Neural-network predictions for known or invented materials:

CuAu(101) on NiSi(111) (MnP structure)
functional: ML-r2SCAN+rVV10
remark: this method failed a lab check
work of adhesion W_ad (at most 2γ_metal): 2.7 J m-2

Re(0001) bonded to α-MoB-structured MoB(110)
functional: ML-r2SCAN+rVV10
remark: this method failed a lab check
work of adhesion W_ad (at most 2γ_metal): 4.8 J m-2

Rh(111) bonded to fluorite-structured CaF2(110)
functional: ML-r2SCAN+rVV10
remark: this method failed a lab check
work of adhesion W_ad (at most 2γ_metal): 0.6 J m-2

Ga(010) bonded to rutile-structured MgF2(101)
functional: ML-r2SCAN+rVV10
remark: this method failed a lab check
work of adhesion W_ad (at most 2γ_metal): 0.38 J m-2

CuPd(110) bonded to CrB-structured TaB(101)
functional: ML-r2SCAN+rVV10
remark: this method failed a lab check
work of adhesion W_ad (at most 2γ_metal): 3.9 J m-2

NiAl(110) on Sr-ended SrZrO3(010) (orthorhombic perovskite structure)
functional: ML-r2SCAN+rVV10
remark: this method failed a lab check
work of adhesion W_ad (at most 2γ_metal): 1.1 J m-2

CoAl(110) bonded to anti-CdI2-structured Ta2C(01−12)
functional: ML-r2SCAN+rVV10
remark: this method failed a lab check
work of adhesion W_ad (at most 2γ_metal): 3.5 J m-2

Ca(001) bonded to monoclinic tungsten trioxide-structured WO3(001)
functional: ML-r2SCAN+rVV10
remark: this method failed a lab check
work of adhesion W_ad (at most 2γ_metal): 1.1 J m-2